Values estimated by a neural network for possibly hypothetical materials (not simulated directly)

Bi(0001) on YF3(001) (β-YF3 structure) | ML-r2SCAN+rVV10 with HSE06 band edges | n-type Schottky barrier height 4.44 eV
TiN(001)/CaZrO<sub>3</sub>(001) | ML-r2SCAN+rVV10 with HSE06 band edges | n-type Schottky barrier height 1.17 eV
Pd(001)/Na<sub>2</sub>O(111) | ML-r2SCAN+rVV10 with HSE06 band edges | n-type Schottky barrier height 2.50 eV
Pt3Sn(111) on La2O3(0001) (A-type sesquioxide structure) | ML-r2SCAN+rVV10 with HSE06 band edges | n-type Schottky barrier height 2.92 eV
Pd(111) on BN(110) (zinc blende structure) | ML-r2SCAN+rVV10 with HSE06 band edges | n-type Schottky barrier height 3.16 eV
Ba(110)/CdF<sub>2</sub>(111) | ML-r2SCAN+rVV10 with HSE06 band edges | n-type Schottky barrier height -0.16 eV
La(001)/Zr-terminated SrZrO<sub>3</sub>(101) | ML-r2SCAN+rVV10 with HSE06 band edges | n-type Schottky barrier height 0.57 eV
Ir(111)/Sb<sub>2</sub>O<sub>3</sub>(100) | ML-r2SCAN+rVV10 with HSE06 band edges | n-type Schottky barrier height 1.51 eV
Ir(111)/BeO(10−10) | ML-r2SCAN+rVV10 with HSE06 band edges | n-type Schottky barrier height 5.95 eV
Pt(111)/LiYF<sub>4</sub>(101) | ML-r2SCAN+rVV10 with HSE06 band edges | n-type Schottky barrier height 5.36 eV
La(001) on BaF2(111) (fluorite structure) | ML-r2SCAN+rVV10 with HSE06 band edges | n-type Schottky barrier height 1.53 eV
Sb(0001)/LiNbO<sub>3</sub>(11−20) | ML-r2SCAN+rVV10 with HSE06 band edges | n-type Schottky barrier height 1.10 eV
CuPd(110)/Li<sub>2</sub>O(110) | ML-r2SCAN+rVV10 with HSE06 band edges | n-type Schottky barrier height 3.97 eV
K(110)/Y<sub>2</sub>SiO<sub>5</sub>(001) | ML-r2SCAN+rVV10 with HSE06 band edges | n-type Schottky barrier height 1.94 eV
Ti(0001) on CaF2(111) (fluorite structure) | ML-r2SCAN+rVV10 with HSE06 band edges | n-type Schottky barrier height 2.44 eV
Sb(0001)/NaCl(001) | ML-r2SCAN+rVV10 with HSE06 band edges | n-type Schottky barrier height 3.45 eV
Rh(111)/ZnTiO<sub>3</sub>(0001) | ML-r2SCAN+rVV10 with HSE06 band edges | n-type Schottky barrier height 2.24 eV
Au(001)/YTaO<sub>4</sub>(−111) | ML-r2SCAN+rVV10 with HSE06 band edges | n-type Schottky barrier height 2.30 eV
Pt(111)/ThO<sub>2</sub>(110) | ML-r2SCAN+rVV10 with HSE06 band edges | n-type Schottky barrier height 3.98 eV
CuZn(110)/MgF<sub>2</sub>(101) | ML-r2SCAN+rVV10 with HSE06 band edges | n-type Schottky barrier height 3.25 eV
Zr(0001)/LaGaO<sub>3</sub>(010) | ML-r2SCAN+rVV10 with HSE06 band edges | n-type Schottky barrier height 1.81 eV
TiAl(101) on Ta2O5(111) (B-type pentoxide structure) | ML-r2SCAN+rVV10 with HSE06 band edges | n-type Schottky barrier height 0.59 eV
Mo(110) on SrSnO3(001) (orthorhombic perovskite structure) | ML-r2SCAN+rVV10 with HSE06 band edges | n-type Schottky barrier height -0.19 eV
TiAl(101) on LaGaO3(010) (orthorhombic perovskite structure) | ML-r2SCAN+rVV10 with HSE06 band edges | n-type Schottky barrier height 1.86 eV